Values estimated by a neural network (not simulated directly)

junction between Ga0.9375Al0.0625Sb and In0.875Al0.125As0.5P0.5, strained to GaSb (001)
functional: ML-HSE06 + spin-orbit coupling
remark: this method failed a lab check
Ec(In0.875Al0.125As0.5P0.5) - Ec(Al0.0625Ga0.9375Sb): -0.5 eV

film of V3Si(100) (Pm-3n) on In2Ge2O7(110) (C2/m)
functional: ML-r2SCAN+rVV10 with HSE06 band edges
remark: this method failed a lab check
Schottky barrier height for electrons: -0.1 eV

melt-quenched amorphous (Na2O)0.73(Ta2O5)0.27
functional: ML-r2SCAN+rVV10
remark: a learned potential made the glass
formation energy: -2.4 eV per atom

Pm-3m FeRh(110) on Fm-3m PbS(100)
functional: ML-r2SCAN+rVV10 with HSE06 band edges
remark: this method failed a lab check
Schottky barrier height for electrons: -0.2 eV